CoAl(110) on TiO2(101) (anatase structure) | ML-r²SCAN+rVV10 (remark: this method failed a lab check) | ideal work of separation 1.1 J m-2
Li(110)–NiSi(111) interface | ML-r²SCAN+rVV10 (remark: this method failed a lab check) | ideal work of separation 2.3 J m-2
Mg(0001) on Ga2O3(010) (β-gallia structure) | ML-r²SCAN+rVV10 (remark: this method failed a lab check) | ideal work of separation 2.4 J m-2
Os(0001)–Al-terminated Nb2AlC(0001) interface | ML-r²SCAN+rVV10 (remark: this method failed a lab check) | ideal work of separation 4.9 J m-2
Nb(110) on PtSi(111) (MnP structure) | ML-r²SCAN+rVV10 (remark: this method failed a lab check) | ideal work of separation 4.0 J m-2
Cu(001)–TiN(001) interface | ML-r²SCAN+rVV10 (remark: this method failed a lab check) | ideal work of separation 1.9 J m-2
Ca(111)–MgF2(101) interface | ML-r²SCAN+rVV10 (remark: this method failed a lab check) | ideal work of separation 0.8 J m-2
Cu3Au(111)–Y2Si2O7(110) interface | ML-r²SCAN+rVV10 (remark: this method failed a lab check) | ideal work of separation 0.8 J m-2
Au(001) on BaSO4(100) (baryte structure) | ML-r²SCAN+rVV10 (remark: this method failed a lab check) | ideal work of separation 0.4 J m-2
Ag(001)–rutile-structured GeO2(100) interface | ML-r²SCAN+rVV10 (remark: this method failed a lab check) | ideal work of separation 0.7 J m-2
CoAl(110)–Ti2N(111) interface | ML-r²SCAN+rVV10 (remark: this method failed a lab check) | ideal work of separation 3.1 J m-2
TiAl(101)–ZrO2-terminated BaZrO3(001) interface | ML-r²SCAN+rVV10 (remark: this method failed a lab check) | ideal work of separation 1.4 J m-2